{"compound": "Ge3TeO2", "space_group": "C2/m", "system": "(001) surface", "method": "ML-r2SCAN+rVV10", "ionization potential [eV]": 4.72}
{"compound": "amorphous Y73Si27 oxynitride with 29% N", "method": "an ML model of a learned potential", "mass density [g/cm³]": 4.65}
{"compound": "AgBa₈P₅", "space_group": "P222₁", "system": "barium interstitial migration, ion charge: 3, path: the easiest", "method": "ML-HSE06 on a learned potential's paths", "migration barrier [eV]": 0.47}
{"compound": "B₂Mo₄O₁₅", "space_group": "P2₁/c", "system": "(011) facet, from the bulk band edges", "method": "ML-DFT-r2SCAN", "ionization potential [eV]": 8.96}